Estimated by a model fitted to DFT

At the surrogate r2SCAN+rVV10 level, TiAl(101) bonded to SiC(112̄0) (4H structure) (remark: this method failed its lab check) shows a work of separation of 3.57 J/m².

According to surrogate r2SCAN+rVV10, tetragonal Ta₂Ni(101) deposited on tetragonal Nb₃B₂(100) has a work of separation of 4.75 J/m².

According to surrogate r2SCAN+rVV10, orthorhombic MgB₄(101) deposited on cubic HfPdSn(100) has a work of separation of 2.02 J/m².

At the surrogate r2SCAN+rVV10 level, cubic ScPtSb(110) deposited on cubic Si(110) shows a work of separation of 2.15 J/m².

According to surrogate r2SCAN+rVV10, Pm-3m YB6(111) on Pmmn Cu3Al(001) has a work of separation of 2.06 J/m².

At the surrogate r2SCAN+rVV10 level, fcc Al(110) deposited on orthorhombic CaZrO₃(010) (remark: this method failed a lab check: work of separation) shows a work of separation of 1.29 J/m².

At the surrogate r2SCAN+rVV10 level, hexagonal WC(101̄0) deposited on tetragonal Ti₂N(111) shows a work of separation of 5.24 J/m².

At the surrogate r2SCAN+rVV10 level, monoclinic ScTaO₄(110) deposited on monoclinic MgWO₄(110) shows a work of separation of 1.65 J/m².

At the surrogate r2SCAN+rVV10 level, β′-TaRu(110) deposited on α-Cr₂O₃(0001) (remark: this method failed a lab check: work of separation) shows a work of separation of 3.24 J/m².

At the surrogate r2SCAN+rVV10 level, tetragonal Ta₃B₂(100) deposited on rhombohedral Y₂C(0001) shows a work of separation of 2.96 J/m².

At the surrogate r2SCAN+rVV10 level, Fd-3m Y2Ti2O7(110) on Cmcm Sr2Ta2O7(010) shows a work of separation of 1.01 J/m².

At the surrogate r2SCAN+rVV10 level, cubic Li₂Se(110) deposited on rhombohedral MgTiO₃(101̄4) shows a work of separation of 0.63 J/m².

According to surrogate r2SCAN+rVV10, I-42m V3S(100) on Fm-3m LaSb(100) has a work of separation of 2.17 J/m².

According to surrogate r2SCAN+rVV10, orthorhombic Cu₂SnTe₃(010) deposited on B₂₇-TiB(001) has a work of separation of 2.54 J/m².

According to surrogate r2SCAN+rVV10, β-W(110) deposited on L12 CuAu₃(111) has a work of separation of 3.94 J/m².

According to surrogate r2SCAN+rVV10, 413 MAX phase AlTi₄N₃(0001) deposited on tetragonal Hf₂Si(211) has a work of separation of 4.29 J/m².

According to surrogate r2SCAN+rVV10, α-Ti₃AlC₂(0001) deposited on rhombohedral Bi(011̄5) has a work of separation of 2.27 J/m².

At the surrogate r2SCAN+rVV10 level, AlB2-type YSi₂(112̄0) deposited on hexagonal Hf₅Ge₃(0001) shows a work of separation of 2.9 J/m².

At the surrogate r2SCAN+rVV10 level, I41/amd Mo2N(001) on Fm-3m PbS(100) (remark: this method failed a lab check: work of separation) shows a work of separation of 1.54 J/m².

At the surrogate r2SCAN+rVV10 level, P4/mmm TiAlN2(001) [rock salt (100)] on P-3m1 SrMg2Bi2(0001) (remark: this method failed a lab check: work of separation) shows a work of separation of 0.99 J/m².

According to surrogate r2SCAN+rVV10, perovskite YCrO₃(001) deposited on rhombohedral LiCoO₂(0001) has a work of separation of 0.91 J/m².

According to surrogate r2SCAN+rVV10, fcc Au(110) deposited on TiSi₂(001) [Cmcm] has a work of separation of 2.52 J/m².

At the surrogate r2SCAN+rVV10 level, tetragonal Mo₃B₂(100) deposited on orthorhombic CaAg(001) shows a work of separation of 2.4 J/m².

At the surrogate r2SCAN+rVV10 level, I4/m Nb5Te4(100) on F-43m BN(110) (remark: this method failed a lab check: work of separation) shows a work of separation of 0.32 J/m².